Surrogate-model predictions.

ML-DFT-r2SCAN run on SnCr2Te4 (Fd-3m), (111) surface finished: E_surf = 0.4 J/m^2
ML-HSE06 + SOC run on GaP/Al0.3125Ga0.6875P on Al0.5Ga0.5As(001) (remark: this method failed a lab check) finished: valence band offset (GaP relative to Al0.3125Ga0.6875P) = 0.2 eV